Rough figures, taken from calculations and perturbed at random

wurtzite GaN (space group P63mc), complex formed by Sn at the Ga position and In at the Ga position; approximate hybrid DFT (HSE06); binding energy E_b for Fermi energy at the conduction band edge (> 0 is attractive): -0.18 eV